{"compound": "Y2TiO5", "space_group": "#62", "method": "ML-r2SCAN meta-GGA", "refractive index n": 2.0}
{"compound": "MoCrPt6", "space_group": "#123", "method": "ML-r2SCAN meta-GGA", "free-carrier plasma energy without interband screening [eV]": 3.8}
{"compound": "amorphous Si64Sn21B15 oxide", "method": "ML-r2SCAN+rVV10", "remark": "a learned potential made the glass", "average number of nearest neighbors per cation": 4.1}
{"compound": "film of magnesium(0001) on Ag5SbS4(010)", "method": "ML-r2SCAN+rVV10 with HSE06 band edges", "remark": "this method failed a lab check", "Schottky barrier Φp [eV]": 1.0}
{"compound": "As7Mo6O24", "space_group": "#2", "method": "ML-r2SCAN+U", "density of states effective mass for electrons [m0]": 6}
{"compound": "Be2Al7NiPd2Rh2", "space_group": "Pmmm", "method": "ML-r2SCAN meta-GGA", "lowest bare plasma energy over all polarisations [eV]": 4.6}
{"compound": "La5SrSb6", "space_group": "#12", "method": "ML-r2SCAN+rVV10", "electronic density of states N(EF) with SO coupling [per eV per atom]": 0.40}
{"compound": "BiZnCrO5", "space_group": "#14", "method": "ML-r2SCAN meta-GGA", "elastic tensor component C12 [GPa]": 48}